Estimates for ideal, clean interfaces

When a Fd-3m silicon(111)/R-3m Ca2AsI(0001) stack is calculated with ML-estimated r²SCAN+rVV10, the work of separation (WoS) is 0.69 J m-2.

When a Pmn21 tantalum iridium telluride (001)/I4/mmm bismuth oxyselenide (101) stack is calculated with ML-estimated r²SCAN+rVV10 (remark: this method failed a lab check: work of separation), the work of separation (WoS) is 0.38 J m-2.